Estimates from a network trained on simulations

ML-r²SCAN predicts that RhPd2Pt (P4/mmm) has a predicted energy band gap of 0.00 eV. ML-r²SCAN+rVV10 gives a film of aluminum phosphide (110) on zinc metasilicate (110) (remark: this method failed a lab check) a work per unit area to separate the interface into two free surfaces of 1.31 J/m². ML-r²SCAN+rVV10 with HSE06 band edges predicts that bismuth telluride (0001) grown on lead selenide (110) has an Ev(Bi2Te3) - Ev(PbSe) of -0.71 eV. ML-r²SCAN+rVV10 with HSE06 band edges gives CoAl(110) on ZnF2(110) (rutile structure) a barrier height ΦBn of 1.40 eV. ML-r²SCAN predicts that Y3ZrTi2CN2 (I4/m) has an electrical resistivity at 300 K of 62 uOhm cm. ML-r²SCAN+rVV10 with HSE06 band edges predicts that the WSi2N4 monolayer/tantalum diselenide interface (remark: this method failed a lab check) has a barrier height ΦBn of 2.33 eV. ML-r²SCAN gives the (100) surface of Cu2GeTe2S (Cc) a surface energy γ of 0.31 J/m². ML-r²SCAN+rVV10 predicts that Ca7MgCd8Si8 (P21/c) has a formation enthalpy of -0.42 eV per atom. ML-HSE06 predicts that C5H9N2O8Sm (C222_1) has an ion-clamped dielectric constant of 2.45. ML-r²SCAN gives Rh7Sb (P-3m1) a modulus of elasticity in shear of 109 GPa. ML-r²SCAN gives amorphous Si77Ti13Ta10 oxide (remark: a learned potential made the glass) a ΔEf of -2.94 eV per atom. ML-r²SCAN+rVV10 with HSE06 band edges gives hafnium(0001)/lithium phosphate (010) a barrier height ΦBn of 3.13 eV.